Neural-network predictions for possibly hypothetical materials.

Formula & Symmetry & Case & Functional & Remark & Result \\
\hline
Tl$_{2}$Ni(SeO$_{4}$)$_{2}$·6H$_{2}$O & P2$_{1}$/c, No. 14 & - & ML-r²SCAN+U & - & incompressibility 26.1 GPa \\
Ti$_{4}$NiZn & P4/mmm, No. 123 & - & ML-DFT-r2SCAN & - & room-temperature resistivity 42.3 μΩ-cm \\
Pu$_{3}$VCl$_{5}$ & I4/mcm, No. 140 & - & ML-r²SCAN+rVV10 & - & shear modulus 20.2 GPa \\
Ba$_{5}$V$_{3}$O$_{12}$F & P6$_{3}$/m, No. 176 & - & ML-DFT-HSE06 & - & electronic part of the relative permittivity (ε$_{el}$) 3.13 \\
Li$_{4}$La$_{3}$Pd$_{4}$ & Immm, No. 71 & (011) face & ML-DFT-r2SCAN & - & surface energy per unit area 0.81 J/m^2 \\
LaPr$_{3}$W$_{2}$C$_{6}$ & Pnma, No. 62 & - & ML-DFT-r2SCAN & - & direction-averaged coefficient of linear thermal expansion (CLTE) at 300 K 6.7 10⁻⁶/K \\
Ca$_{2}$HfSnO$_{6}$ & P2$_{1}$/c, No. 14 & - & ML-DFT-r2SCAN & - & shear modulus 96 GPa \\
R$\bar{3}$m SnSb$_{2}$Te$_{4}$(0001)/P2$_{1}$3 FeSi(100) heterostructure, lattice match 4 & - & - & ML-r²SCAN+rVV10 with HSE06 band edges & - & VBM of SnSb$_{2}$Te$_{4}$ relative to FeSi 0.55 eV \\
Ru2P on AlGaAs2(001) & - & - & ML-r²SCAN with HSE06 band edges & this method failed a lab check & electron injection barrier 0.87 eV \\
H$_{16}$C$_{21}$Se$_{3}$O$_{4}$ & C2/c, No. 15 & - & ML-DFT-r2SCAN & without LO-TO splitting & highest phonon wavenumber at q = 0 (without LO–TO splitting) 3331 1/cm \\
HfZr$_{2}$As$_{3}$ & Immm, No. 71 & (101) face & ML-DFT-r2SCAN & - & surface energy per unit area 1.22 J/m^2 \\
CuCoF$_{5}$ & C2/c, No. 15 & - & ML-r²SCAN+U & - & hole effective mass 7.2 m0 \\
amorphous Sr$_{0.58}$Si$_{0.42}$O$_{0.7}$N$_{0.48}$ & - & - & ML-r²SCAN+rVV10 & a learned potential made the glass & modulus of elasticity 77 GPa \\
amorphous SiO$_{2}$-GeO$_{2}$-HfO$_{2}$ (molar ratio 71:16:13) & - & - & ML-r²SCAN with HSE06's shift & a learned potential made the glass; this method failed a lab check & predicted Tauc-plot optical bandgap 6.18 eV \\
Pt$_{2}$RhSe$_{6}$ & Fmm2, No. 42 & - & ML-DFT-HSE06 & - & predicted bandgap energy 0.00 eV \\
YGa$_{2}$/InAs(110) interface & - & - & ML-DFT-r2SCAN & - & γ$_{int}$ 0.15 J/m^2 \\
CaZnGe$_{3}$O$_{8}$ & P2, No. 3 & one calcium and one zinc atom with their lattice sites swapped, charge: 0 & ML-DFT-r2SCAN & - & formation energy of a close antisite pair 1.26 eV \\
CoAl3O4F4 & Pmm2 & - & ML-DFT-HSE06 & - & predicted bandgap energy 3.58 eV \\
MgLaAgSe$_{2}$S & Cmcm, No. 63 & - & ML-r²SCAN+rVV10 & - & conduction-band effective mass 0.77 m0 \\
Nb$_{5}$Si$_{4}$ & P4$_{1}$2$_{1}$2, No. 92 & (100) face & ML-DFT-r2SCAN & - & WF 4.29 eV \\
Co$_{2}$AlTl & Fm$\bar{3}$m, No. 225 & (111) face & ML-DFT-r2SCAN & - & WF 4.23 eV \\
amorphous SiO$_{2}$/HfO$_{2}$ with a mixed-oxide dipole layer (75% Ti, 25% Zr) & - & - & ML-DFT-r2SCAN & a learned potential made the glass; this method failed a lab check; the HfO2 is largely crystalline & threshold voltage shift -0.066 V \\
GdF$_{3}$ & R$\bar{3}$c, No. 167 & (10$\bar{1}$1) face, from the bulk band edges & ML-DFT-HSE06 & - & VBM depth below vacuum 11.10 eV \\
Cs3TlW2S8 & P-3m1 & (0001) surface, from the bulk band edges & ML-DFT-HSE06 & - & VBM depth below vacuum 5.37 eV \\
amorphous Hf$_{0.6}$Si$_{0.4}$O$_{1.22}$N$_{0.52}$/4H-SiC stack & - & - & ML-r²SCAN with hybrid band edges & a learned potential made the glass; this method failed a lab check & conduction band discontinuity (Hf$_{0.6}$Si$_{0.4}$O$_{1.22}$N$_{0.52}$ relative to 4H-SiC) 0.95 eV \\
orthorhombic KRb2Li9Br12 & Cmmm & - & ML-r²SCAN+rVV10 & - & hole effective mass 1.92 m0 \\
amorphous SiO$_{2}$-HfO$_{2}$ (molar ratio 52:48) & - & - & ML-r²SCAN+rVV10 & a learned potential made the glass & mass per unit volume 5.39 g/cc \\
FeVGa$_{4}$ & P6/mmm, No. 191 & (10$\bar{1}$2) face & ML-DFT-PBEsol & - & surface energy per unit area 1.38 J/m^2 \\
P6$_{3}$/mmc Hf(0001)/Fm$\bar{3}$m Al(111) interface, lattice match 2 & - & - & ML-r²SCAN+rVV10 & this method failed a lab check & work of separation W$_{sep}$ 3.39 J/m^2 \\
amorphous Ta$_{2}$O$_{5}$–Nb$_{2}$O$_{5}$–La$_{2}$O$_{3}$ (57 mol% Ta$_{2}$O$_{5}$, 36 mol% Nb$_{2}$O$_{5}$, 7 mol% La$_{2}$O$_{3}$) & - & - & ML-DFT-r2SCAN & a learned potential made the glass & static relative permittivity 20.6 \\
ZrIn3Ge3Se2S8 & P-1 & - & ML-DFT-r2SCAN & - & hole effective mass 1.70 m0 \\
Ba$_{2}$Zn(BO$_{3}$)$_{2}$ & R$\bar{3}$m, No. 166 & oxygen-site fluorine (FO) & ML-DD-RSH-CAM & further charges may be stable & ε(0/+) − E$_{v}$ 5.97 eV \\